{"formula": "bismuth oxytelluride (Bi2O2Te)", "sg": "I4/mmm", "case": "point defect Hf(O)", "xc": "an ML model of the study of a defect (r²SCAN, against HSE06's band edges)", "remark": "further charges may be stable", "defect's formation energy in mid-gap, under the growth that favours it [eV]": 5.02}
{"formula": "half-Heusler YNiSb", "case": "substitutional vanadium on the Sb site, at the allowed chemical potentials that minimize its formation energy", "xc": "ML-r²SCAN with HSE06 band edges", "remark": "further charges may be stable", "formation energy with Fermi level in mid gap [eV]": 2.02}
{"formula": "In5P3S3", "sg": "Cm", "case": "point defect H(i)", "xc": "an ML model of the study of a defect (r²SCAN, against HSE06's band edges)", "remark": "further charges may be stable", "defect's formation energy in mid-gap, under the growth that favours it [eV]": 0.59}
{"formula": "Ba30Si2Bi10As3P5", "sg": "Pmc21", "case": "point defect C(As), at the allowed chemical potentials that minimize its formation energy", "xc": "ML-r²SCAN+rVV10 with HSE06 band edges", "remark": "further charges may be stable", "formation energy with Fermi level in mid gap [eV]": 2.60}
{"formula": "HgBeTe2", "sg": "I-42d", "case": "point defect F(Te)", "xc": "an ML model of the study of a defect (r²SCAN+rVV10, against HSE06's band edges)", "remark": "further charges may be stable", "defect's formation energy in mid-gap, under the growth that favours it [eV]": 1.94}
{"formula": "Ag2CdSiSe3S", "sg": "Cm", "case": "point defect N(Se), at the allowed chemical potentials that minimize its formation energy", "xc": "ML-r²SCAN+rVV10 with HSE06 band edges", "remark": "further charges may be stable", "formation energy with Fermi level in mid gap [eV]": 2.70}
{"formula": "K2CaPb(CO3)2F2", "sg": "Pmm2", "case": "point defect V(F)", "xc": "an ML model of the study of a defect (r²SCAN, against HSE06's band edges)", "remark": "further charges may be stable", "defect's formation energy in mid-gap, under the growth that favours it [eV]": 0.68}
{"formula": "WMo2Se6", "sg": "P-6m2", "case": "point defect Mo(W), at the allowed chemical potentials that minimize its formation energy", "xc": "ML-r²SCAN+rVV10 with HSE06 band edges", "remark": "further charges may be stable", "formation energy with Fermi level in mid gap [eV]": -0.08}